Cs₄K₃RbHf₄Se₁₂ (C2/c, No. 15) by ML-r2SCAN+rVV10 (remark: without LO-TO splitting) => ω_max(Γ) 265 cm^-1
NaRu₂(P₂O₇)₂ (P1̄, No. 2) by ML-DFT-r2SCAN (remark: without LO-TO splitting) => ω_max(Γ) 1196 cm^-1
YBi3F12 (Pm-3m) by ML-r2SCAN+U (remark: without LO-TO splitting) => ω_max(Γ) 483 cm^-1
AgRh(SO₄)₂ (C2/m, No. 12) by ML-DFT-r2SCAN (remark: without LO-TO splitting) => ω_max(Γ) 1256 cm^-1
Ba₃Ga₄Te₁₂S₉ (C2/m, No. 12) by ML-r2SCAN+rVV10 (remark: without LO-TO splitting) => ω_max(Γ) 414 cm^-1
BaCa(CO₃)₂ (C2/c, No. 15) by ML-DFT-r2SCAN (remark: without LO-TO splitting) => ω_max(Γ) 1500 cm^-1
YGaOS₂ (Pbcm, No. 57) by ML-DFT-r2SCAN (remark: without LO-TO splitting) => ω_max(Γ) 670 cm^-1
Rb₂Ti₂ZnAgBSe₈ (P1̄, No. 2) by ML-DFT-r2SCAN (remark: without LO-TO splitting) => ω_max(Γ) 650 cm^-1
Ta₂Cr₆Mo₄P₃O₂₅ (P4̄m2, No. 115) by ML-r2SCAN+U (remark: without LO-TO splitting) => ω_max(Γ) 984 cm^-1
Y₂O₂(O₂) (C2/m, No. 12) by ML-DFT-r2SCAN (remark: without LO-TO splitting) => ω_max(Γ) 910 cm^-1
K₂BaS₂N₂O₁₀ (Cm, No. 8) by ML-DFT-r2SCAN (remark: without LO-TO splitting) => ω_max(Γ) 1503 cm^-1
Na₃Mn₃S₂O₁₁ (Pm, No. 6) by ML-DFT-r2SCAN (remark: without LO-TO splitting) => ω_max(Γ) 1099 cm^-1
Ca₃P₆O₆N₈ (P3̄, No. 147) by ML-DFT-r2SCAN (remark: without LO-TO splitting) => ω_max(Γ) 1241 cm^-1
Si₄Ge₃As₂Se₅O₁₂ (I4̄, No. 82) by ML-DFT-r2SCAN (remark: without LO-TO splitting) => ω_max(Γ) 1101 cm^-1
HgGa₁₈P₁₈S (P1, No. 1) by ML-r2SCANh (remark: without LO-TO splitting) => ω_max(Γ) 403 cm^-1
KNbSi₃O₉ (P6̄c2, No. 188) by ML-DFT-r2SCAN (remark: without LO-TO splitting) => ω_max(Γ) 1185 cm^-1